Rough figures, taken from calculations and perturbed at random

Within approximate HSE06, the H_i defect and a single Sr atom replacing Hf on neighbouring sites in ferroelectric orthorhombic HfO2 is found to have a -1/-3 thermodynamic level below the CBM of 2.06 eV.